At the ML-r2SCAN meta-GGA level, amorphous 82.2HfO<sub>2</sub>-4.9La<sub>2</sub>O<sub>3</sub>-9.7ZrO<sub>2</sub>-3.2Bi<sub>2</sub>O<sub>3</sub> (mol%) (remark: a learned potential made the glass) shows a static dielectric constant of 20.9.
At the ML-r2SCAN meta-GGA level, amorphous Si<sub>0.9</sub>B<sub>0.05</sub>Al<sub>0.05</sub>O<sub>0.688</sub>N<sub>0.841</sub> (remark: a learned potential made the glass) shows a static dielectric constant of 6.47.
At the ML-r2SCAN meta-GGA level, amorphous 75.7HfO<sub>2</sub>-13Nb<sub>2</sub>O<sub>5</sub>-11.3SiO<sub>2</sub> (mol%) (remark: a learned potential made the glass) shows a static dielectric constant of 17.7.
According to ML-r2SCAN meta-GGA, amorphous Fe68Ba32 oxynitride with 20% N (remark: a learned potential made the glass) has a static dielectric constant of 14.3.
According to ML-r2SCAN meta-GGA, amorphous Ga28S63Se9 (remark: a learned potential made the glass) has a static dielectric constant of 8.9.
At the ML-r2SCAN meta-GGA level, amorphous 80TiO<sub>2</sub>-20HfO<sub>2</sub> (mol%) (remark: a learned potential made the glass) shows a static dielectric constant of 28.4.
According to ML-r2SCAN meta-GGA, amorphous Hf<sub>0.81</sub>Al<sub>0.19</sub>O<sub>1.482</sub>N<sub>0.282</sub> (remark: a learned potential made the glass) has a static dielectric constant of 19.1.
According to ML-r2SCAN meta-GGA, amorphous Ge<sub>32</sub>Se<sub>48</sub>S<sub>20</sub> (remark: a learned potential made the glass) has a static dielectric constant of 7.36.
At the ML-r2SCAN meta-GGA level, amorphous Si<sub>0.81</sub>Y<sub>0.12</sub>Ca<sub>0.07</sub>O<sub>0.784</sub>N<sub>0.724</sub> (remark: a learned potential made the glass) shows a static dielectric constant of 8.7.
At the ML-r2SCAN meta-GGA level, amorphous Y<sub>0.4</sub>Pb<sub>0.33</sub>Si<sub>0.27</sub>O<sub>0.519</sub>N<sub>0.634</sub> (remark: a learned potential made the glass) shows a static dielectric constant of 20.1.
At the ML-r2SCAN meta-GGA level, amorphous 45SiO<sub>2</sub>-37SrO-18GeO<sub>2</sub> (mol%) (remark: a learned potential made the glass) shows a static dielectric constant of 8.3.
At the ML-r2SCAN meta-GGA level, amorphous W85Nb15 oxide (remark: a learned potential made the glass) shows a static dielectric constant of 13.1.